Q: What does ML-r2SCAN give for the (111) surface plane of Li₃LaAs₂ [Ia-3, No. 206]?
A: The E_vac − E_VBM is 3.50 eV.

Task: estimate the ML-r2SCAN result for Y₃MgB₂ [Cmcm, No. 63].
Answer: ΔH_f -0.30 eV/atom